Surrogate-model predictions

## monoclinic HfO2 (P21/c), Li on Hf's site next to Si on O's site
estimated DFT-HSE06 results
binding energy E_b (neutral pair from neutral constituents, energy released on pairing): 7.98 eV